crystal & space group & theory & result \\
\hline
Sr$_2$Zn(OH)$_6$ & P2$_1$/c & ML-DFT (r2SCAN) & r2SCAN electronic dielectric constant 2.9 \\
Cd2TeO5 & C2/c & ML-PBE0 & ε$_{inf}$ 3.9 \\
Ca$_4$BiSbS$_7$ & Pmm2 & ML-DFT (r2SCAN) & r2SCAN electronic dielectric constant 7.7 \\
AsPS$_3$ & Ima2 & ML-hybrid DFT (HSE06) & ε$_{inf}$ 4.7 \\
Ca3As2 & Ia-3 & ML-DFT (r2SCAN) & r2SCAN electronic dielectric constant 5.8 \\
GeTe4Se3 & R3 & ML-r²SCAN and r²SCAN+rVV10 & ε$_{inf}$ 15 \\
NaInGe2Se6 & Cc & ML-HSEsol & ε$_{inf}$ 5.6 \\
Sr3AgLaO6 & R-3c & ML-hybrid DFT (HSE06) & ε$_{inf}$ 4.4 \\
KGaF$_4$ & C2/m & ML-hybrid DFT (HSE06) & ε$_{inf}$ 2.0 \\
RaLu$_2$F$_8$ & C2/m & ML-r²SCAN and HSE06 & ε$_{inf}$ 2.4 \\
CaCd$_3$Se$_4$ & P$\bar{4}$3m & ML-r²SCAN and r²SCAN+rVV10 & ε$_{inf}$ 5.4 \\
YCo$_4$NiAg$_3$S$_2$O$_{20}$ & P2$_1$/c & ML-hybrid DFT (HSE06) & ε$_{inf}$ 5.0 \\
La$_3$Al$_5$NbO$_{14}$ & C2 & ML-r²SCAN and HSE06 & ε$_{inf}$ 3.6 \\
Cd$_2$SnS$_4$ & Pnma & ML-hybrid DFT (HSE06) & ε$_{inf}$ 5.6 \\
InSc$_5$N$_6$ & Amm2 & ML-DFT (r2SCAN) & ε$_{inf}$ 9 \\
Ag3Mn(NO3)F6 & P42nm & ML-DFT (r2SCAN) & ε$_{inf}$ 3.4 \\
MgNbO$_2$ & P6$_3$/mmc & ML-DFT (r2SCAN) & ε$_{inf}$ 7.5 \\
K$_2$U$_3$WO$_{12}$ & P$\bar{1}$ & ML-r²SCAN+U and HSE06 & ε$_{inf}$ 3.9 \\
Sm$_4$Al$_4$O$_{11}$ & Imm2 & ML-hybrid DFT (HSE06) & ε$_{inf}$ 4.5 \\
Tl$_2$Mo$_4$O$_{13}$ & P6$_3$ & ML-hybrid DFT (HSE06) & ε$_{inf}$ 4.5 \\
La$_2$CdPtS$_6$ & P2$_1$/c & ML-hybrid DFT (HSE06) & ε$_{inf}$ 8 \\
MnAl$_7$Sb$_2$Se$_{11}$ & I4$_1$md & ML-DFT (r2SCAN) & r2SCAN electronic dielectric constant 5.8 \\
Ag2BeSnTe4 & I-4 & ML-r²SCAN and r²SCAN+rVV10 & ε$_{inf}$ 11 \\
LiAlO$_2$ & Pna2$_1$ & ML-DFT (r2SCAN) & r2SCAN electronic dielectric constant 2.7 \\
BaAlNbO$_5$ & C2/c & ML-DFT (r2SCAN) & ε$_{inf}$ 4.1 \\
Pr$_2$W$_2$O$_9$ & P2$_1$/c & ML-r²SCAN and r²SCAN+rVV10 & ε$_{inf}$ 4.6 \\
ZnIn$_2$Se$_4$ & Fddd & ML-r²SCANh & ε$_{inf}$ 6.3 \\
NaGaBr$_4$ & P2$_1$2$_1$2$_1$ & ML-r²SCAN and r²SCAN+rVV10 & ε$_{inf}$ 3.1 \\
ordered LaGa$_{0.5}$Al$_{0.5}$O$_3$ & P2$_1$/c & ML-DFT (r2SCAN) & ε$_{inf}$ 4.5 \\
KSrBP$_2$O$_8$ & Cc & ML-DFT (r2SCAN) & ε$_{inf}$ 2.5 \\
FeB$_4$O$_7$ & Fdd2 & ML-hybrid DFT (HSE06) & ε$_{inf}$ 3.2 \\
Sr$_3$Os$_2$O$_{10}$ & Pm$\bar{3}$m & ML-DFT (r2SCAN) & ε$_{inf}$ 7.4 \\